1. Cd impurity in Ta at T = 550 K: ML-DFT (r2SCAN) intergranular segregation free energy -0.42 eV
2. Sn impurity in Al at T = 550 K: ML-DFT (r2SCAN) intergranular segregation free energy -0.67 eV
3. Br impurity in Al at T = 450 K: ML-DFT (r2SCAN) intergranular segregation free energy -1.65 eV
4. Ti impurity in Ni at T = 600 K: ML-DFT (r2SCAN) intergranular segregation free energy -0.40 eV
5. Se impurity in Ru at T = 900 K: ML-DFT (r2SCAN) intergranular segregation free energy -1.18 eV
6. W in Al at 700 K: ML-DFT (r2SCAN) intergranular segregation free energy -0.35 eV
7. Os impurity in Ta at T = 750 K: ML-DFT (r2SCAN) intergranular segregation free energy -0.36 eV
8. Tc impurity in Cu at T = 700 K: ML-DFT (r2SCAN) intergranular segregation free energy -0.30 eV
9. Fe impurity in Ti at T = 600 K: ML-DFT (r2SCAN) intergranular segregation free energy -0.39 eV
10. Fe impurity in Au at T = 600 K: ML-DFT (r2SCAN) intergranular segregation free energy -0.10 eV
11. O impurity in Mo at T = 500 K: ML-DFT (r2SCAN) intergranular segregation free energy -2.69 eV
12. Pb impurity in Pd at T = 850 K: ML-DFT (r2SCAN) intergranular segregation free energy -0.31 eV
13. O in Rh at 750 K: ML-DFT (r2SCAN) intergranular segregation free energy -1.14 eV
14. Hg impurity in Ni at T = 550 K: ML-DFT (r2SCAN) intergranular segregation free energy -0.81 eV
15. Cl impurity in Co at T = 750 K: ML-DFT (r2SCAN) intergranular segregation free energy -1.22 eV
16. Au impurity in Al at T = 650 K: ML-DFT (r2SCAN) intergranular segregation free energy -0.44 eV
17. C impurity in Pt at T = 900 K: ML-DFT (r2SCAN) intergranular segregation free energy -0.31 eV
18. K impurity in Ti at T = 900 K: ML-DFT (r2SCAN) intergranular segregation free energy -0.48 eV
19. Ni impurity in Au at T = 900 K: ML-DFT (r2SCAN) intergranular segregation free energy -0.18 eV
20. Mn impurity in Al at T = 550 K: ML-DFT (r2SCAN) intergranular segregation free energy -0.10 eV
21. Hg impurity in Mo at T = 600 K: ML-DFT (r2SCAN) intergranular segregation free energy -1.28 eV
22. Bi impurity in Cu at T = 700 K: ML-DFT (r2SCAN) intergranular segregation free energy -1.02 eV
23. Rh impurity in Ni at T = 550 K: ML-DFT (r2SCAN) intergranular segregation free energy -0.25 eV
24. Fe in Cu at 600 K: ML-DFT (r2SCAN) intergranular segregation free energy -0.15 eV
25. Ba in Ag at 600 K: ML-DFT (r2SCAN) intergranular segregation free energy -1.36 eV
26. Ge in Ni at 450 K: ML-DFT (r2SCAN) intergranular segregation free energy -0.39 eV
27. P impurity in Al at T = 650 K: ML-DFT (r2SCAN) intergranular segregation free energy -0.58 eV
28. Cl impurity in Ag at T = 850 K: ML-DFT (r2SCAN) intergranular segregation free energy -0.47 eV
29. Ta impurity in Al at T = 400 K: ML-DFT (r2SCAN) intergranular segregation free energy -0.33 eV
30. K impurity in W at T = 900 K: ML-DFT (r2SCAN) intergranular segregation free energy -2.68 eV
31. In impurity in Ni at T = 800 K: ML-DFT (r2SCAN) intergranular segregation free energy -0.73 eV
32. Au impurity in Ru at T = 650 K: ML-DFT (r2SCAN) intergranular segregation free energy -0.70 eV